* Ni contact on diamond(111): ML-r²SCAN interface energy per unit area 3.26 J/m²
* Pd contact on 6H-SiC(0001): ML-r²SCAN interface energy per unit area -0.70 J/m²
* ErAu contact on Si(111): ML-r²SCAN interface energy per unit area 0.35 J/m²
* ScSi on Ga2AsP(110): ML-r²SCAN interface energy per unit area -0.21 J/m²